{"formula": "Rb2WF6", "sg": "P-3m1", "xc": "ML-HSE06", "predicted band gap [eV]": 2.02}